# Surrogate-model predictions for possibly hypothetical materials

RaSnN2 in P63/mmc | ML-hybrid DFT (HSE06) | electronic permittivity: 7.37
Ge2NaO6Sc pyroxene | ML-DFT (r2SCAN) | electronic permittivity: 3.23
Ni3NbO4(SbO4) in C2/m | ML-hybrid DFT (HSE06) | electronic permittivity: 4.17
Ba3O5Zn2 in C2/c | ML-r2SCAN and HSE06 | electronic permittivity: 3.77